These calculated values have been blurred a little, so none is exact

formula	symmetry	case	theory	remark	result
alpha-quartz SiO2	P3221	complex of C on the O site and Hf on the Si site	approximate HSE06	C_O–Hf_Si(+2) may not be converged; C_O–Hf_Si(+1) may not be converged; the host may rearrange around C_O–Hf_Si(+1); the host may rearrange around C_O–Hf_Si(+2)	transition level for +2/+1 relative to the VBM 2.67 eV
alpha-Al2O3	-	one Zn atom in place of a host Al atom as a nearest neighbour of a single Ti atom replacing Al	approximate HSE06	-	+2/+1 thermodynamic level (from VBM) 0.15 eV
MgO	Fm-3m	aluminum replacing a magnesium atom next to gallium substituting for magnesium	approximate HSE06	-	+2/0 thermodynamic level (from VBM) 5.53 eV
wurtzite AlN	-	nearest-neighbor pair of Si in place of one Al atom and Hf substituting for Al	approximate HSE06	-	transition level above valence band (+2/+1) 4.2 eV